Estimates for ideal, clean interfaces

Formula	Functional	Remark	Work of separation W$_{sep}$ [J/m²]
Fm-3m Ir2P(111) on Fm-3m Al(100)	surrogate r2SCAN+rVV10	-	3.85
P6/mmm VB$_2$ (10$\bar{1}$2)/R3m InSe (0001) interface	surrogate r2SCAN+rVV10	this method failed a lab check: work of separation	1.15
Pnnm RuSb2(110) on R-3m SrCN2(01-12)	surrogate r2SCAN+rVV10	-	0.4
P$\bar{3}$m1 MgCl$_2$ (0001)/F$\bar{4}$3m SiC (100) interface	surrogate r2SCAN+rVV10	-	0.25